1. Fm-3m ZrN(100) on R-3m LaCuO2(01-12): ML-r2SCAN+rVV10 with HSE06 band edges (remark: this method failed a lab check) electron barrier 0.6 eV
2. Fm-3m ZrN(100) on Immm Sr2PdO3(001): ML-r2SCAN+rVV10 with HSE06 band edges (remark: this method failed a lab check) electron barrier 0.5 eV
3. Pt$_3$Te$_4$(0001) (R$\bar{3}$m)/GaGeTe(0001) (R$\bar{3}$m) contact: ML-r2SCAN+rVV10 with HSE06 band edges (remark: this method failed a lab check) electron barrier 0.7 eV
4. TaMoN(001) (P4/nmm)/ZnF$_2$(110) (P4$_2$/mnm) contact: ML-r2SCAN+rVV10 with HSE06 band edges (remark: this method failed a lab check) electron barrier 0.6 eV
5. W$_5$Si$_3$(110) (I4/mcm)/SrMg$_2$Bi$_2$(0001) (P$\bar{3}$m1) contact: ML-r2SCAN+rVV10 with HSE06 band edges (remark: this method failed a lab check) electron barrier 0.5 eV
6. Cu$_2$SnTe$_3$(010) (Imm2)/ZrS$_3$(001) (P2$_1$/m) contact: ML-r2SCAN+rVV10 with HSE06 band edges (remark: this method failed a lab check) electron barrier 0.3 eV
7. R-3m As(0001) on P63mc GaN(0001)A: ML-r2SCAN+rVV10 with HSE06 band edges (remark: this method failed a lab check) electron barrier 0.4 eV
8. Ag(100) (Fm$\bar{3}$m)/CaMg$_2$Sb$_2$(10$\bar{1}$1) (P$\bar{3}$m1) contact: ML-r2SCAN+rVV10 with HSE06 band edges (remark: this method failed a lab check) electron barrier 0.6 eV
9. Ba$_2$Nb$_5$O$_9$(001) (P4/mmm)/Bi$_2$Te$_2$Se(0001) (R$\bar{3}$m) contact: ML-r2SCAN+rVV10 with HSE06 band edges (remark: this method failed a lab check) electron barrier -1.0 eV
10. Ti$_2$O$_3$(0001) (R$\bar{3}$c)/BaMoO$_4$(112) (I4$_1$/a) contact, fit 2: ML-r2SCAN+rVV10 with HSE06 band edges (remark: this method failed a lab check) electron barrier 0.6 eV
11. V$_8$N(100) (P4$_2$/mnm)/YAlO$_3$(001) (Pnma) contact: ML-r2SCAN+rVV10 with HSE06 band edges (remark: this method failed a lab check) electron barrier 2.8 eV
12. HfGe$_2$(001) (Cmcm)/SiO$_2$(101) (I$\bar{4}$2d) contact: ML-r2SCAN+rVV10 with HSE06 band edges (remark: this method failed a lab check) electron barrier 3.1 eV